To the reader: each result here is what a machine-learned model estimates the named functional would give, not a calculation or measurement. Some random noise has been added.

Estimated incremental interstitial binding energy for the Co_i defect attached to a vacancy whose nearest neighbours include two Bi in silicon-I (remark: all defects neutral) (estimated DFT-HSE06): 2.1 eV.
Estimated DFT-HSE06 | a Ge vacancy paired with an interstitial Mo atom in Ge | association energy (> 0 is attractive) for neutral defects | 3.0 eV
The binding energy Eb for neutral pair from neutral constituents (> 0 is attractive) for a hydrogen interstitial defect neighboring a zirconium dopant on a silicon site in zinc-blende SiGe (alloy in an ordered configuration), according to estimated DFT-HSE06, is 0.75 eV.
The estimated DFT-HSE06 prediction for the pair binding energy (neutral defects, isolated defects minus complex) of the Oᵢ–Nbᵢ complex in diamond-cubic germanium is 0.9 eV.
As for an interstitial copper atom complexed with a platinum-on-silicon substitution in zincblende SiGe (ordered mixed crystal), the association energy (neutral pair from neutral constituents, > 0 is attractive) with estimated DFT-HSE06 comes out at about 1.6 eV.
The estimated DFT-HSE06 functional places the stepwise interstitial binding energy for a single Au interstitial added to the vacancy-centred Sb4V cluster in α-Ge (remark: all defects neutral) at 2.5 eV.
Based on estimated DFT-HSE06, the interstitial-to-cluster binding energy for a dopant-vacancy complex of composition Zn3V in diamond-cubic Ge (Fd-3m) with an interstitial W atom attached (remark: all defects neutral) is estimated at about 2.25 eV.
Estimated DFT-HSE06 puts the binding energy (positive if they attract) (between neutral defects) for Nb_i-Pd_i in zinc-blende SiGe (compositionally ordered alloy) at 1.16 eV.
In the case of a vacant site bordered by two C and two As in substitutional positions in diamond-cubic Ge (Fd-3m), the total association energy (energy released when the vacancy and all dopants come together, all species neutral) from estimated DFT-HSE06 is 3.7 eV.
Based on estimated DFT-HSE06, the trap binding energy (last interstitial only, all species neutral, positive if trapped) for the complex formed when an extra S atom between lattice sites joins a vacancy whose nearest neighbours include four Be in diamond-cubic Ge (Fd-3m) is estimated at 6.1 eV.
